A machine-learned model estimated all of the following values to approximate the stated functional; they are not calculations or measurements. Some random noise has been added.

The work of separation (relaxed separated slabs minus the joined interface, per unit area, with the impurity on its preferred side) that ML-predicted r2SCAN+rVV10 assigns to rhombohedral trifluoride-type AlF₃(011̄2) coated with Al₃Sc(111), with 0.45 ML of S at the boundary (remark: this method failed a lab check: a work of adhesion's change between two substrates) is 0.3 J/m^2.
The ML-predicted r2SCAN+rVV10 number for the impurity-modified work of separation of an interface holding 3.3 atoms of C per square nanometre between Au(111) and Mo-terminated CuAl2-type Mo₂B(001) (remark: this method has passed no lab check, and failed one on pairs that react) is about 2.7 J/m^2.
For reference, the ML-predicted DFT (r2SCAN) impurity-modified work of separation for an overlayer of Ir(111) on ruthenium diboride-type OsB₂(210) with F at 0.58 monolayer coverage at the buried interface (remark: not checked against measurements) is about 0.56 J/m^2.
The value we adopt for the ML-predicted DFT (r2SCAN) relaxed work of adhesion of an overlayer of Cu(111) on cuprite-type Cu₂O(111) with H at a dose of 1.2e15 cm^-2 at the buried interface (remark: not checked against measurements) is 1.01 J/m^2.
Density functional theory with ML-predicted DFT (r2SCAN) puts the interfacial work of separation for the Tl(0001)/Al-terminated aluminium diboride-type AlB₂(0001) junction incorporating 4.3e14 F atoms per square centimetre (remark: not checked against measurements) at 0.62 J/m^2.
For scheelite-type HfGeO₄(001) coated with Sn(100), with 2.1 atoms/nm² of H at the boundary (remark: not checked against measurements), we find the ML-predicted DFT (r2SCAN) relaxed work of separation (cost per unit area of detaching the film, with the impurity on the more favourable face) to be 0.19 J/m^2.
Evaluating the separation energy per unit area (after relaxation, impurity kept on the side that minimizes the energy) for Ga(010) bonded to Sr-terminated cubic perovskite-type SrVO₃(001) with H at a coverage of 1.12 ML in between (remark: this method has passed no lab check, and failed one on pairs that react) with ML-predicted r2SCAN+rVV10 gives about 0.6 J/m^2.
The ML-predicted DFT (r2SCAN) number for the work of separation (relaxed, with the impurity staying on whichever surface gives the lower energy) of AgMg(110) in contact with Mg-terminated aluminium diboride-type MgB₂(0001) across an interface containing B at a dose of 1.3e15 cm^-2 (remark: not checked against measurements) is 1.52 J/m^2.
ML-predicted DFT (r2SCAN) puts the relaxed separation work for SiC(110) (zinc blende type) covered first with Cl at a coverage of 1/4 ML and then with TiN(001) (remark: not checked against measurements) at 0.4 J/m^2.
The ML-predicted DFT (r2SCAN) prediction for the work of separation of rock salt-type LiF(110) coated with Nb(110), with 1.0e15 atoms/cm² of N at the boundary (remark: not checked against measurements) is 1.4 J/m^2.
In the ML-predicted r2SCAN+rVV10 description of a layer of Sn(100) on a substrate of rhombohedral trifluoride-type AlF₃(011̄2) with 0.50 ML of F sandwiched between them (remark: this method failed a lab check: a work of adhesion's change between two substrates), the interfacial work of separation is 0.97 J/m^2.
Density functional theory with ML-predicted DFT (r2SCAN) puts the relaxed adhesion energy (work per area to split the interface, minimized over which surface keeps the impurity) for Au(111) in contact with rock salt-type TiN(110) across an interface containing 6.6e14 Cl atoms per square centimetre (remark: not checked against measurements) at about 0.07 J/m^2.
Note that the ML-predicted r2SCAN+rVV10 work of separation (relaxed separated slabs minus the joined interface, per unit area, with the impurity on its preferred side) for TiN(001) on SiO₂(001) (α-cristobalite type) with N at 2/3 monolayer coverage trapped beneath the film (remark: this method failed a lab check: a work of adhesion's change between two substrates) is about 1.3 J/m^2.
Based on ML-predicted DFT (r2SCAN), the impurity-modified work of separation for Ag(001) bonded to rhombohedral MoB2-type MoB₂(101̄4) with 8.6 B atoms per square nanometre in between (remark: not checked against measurements) is estimated at about 1.6 J/m^2.
ML-predicted r2SCAN+rVV10 | Be(0001) bonded to B-terminated aluminium diboride-type NbB₂(0001) with P at 1.7 atoms per nm² in between (remark: this method has passed no lab check, and failed one on pairs that react) | work of separation (relaxed separated slabs minus the joined interface, per unit area, with the impurity on its preferred side) | about 1.3 J/m^2
The entry for Co(0001) deposited over 1.3e15 atoms/cm² of N on SiO₂(0001) (quartz type) (remark: not checked against measurements) records the ML-predicted DFT (r2SCAN) film-substrate work of separation (including relaxation, with the impurity remaining on the surface where it is more stable) as 0.17 J/m^2.
Estimated work of separation after relaxation for a layer of CuZn(110) on a substrate of HfO₂(111) (baddeleyite type) with Cl at an areal density of 4.1 nm^-2 sandwiched between them (remark: not checked against measurements) (ML-predicted DFT (r2SCAN)): 0.31 J/m^2.
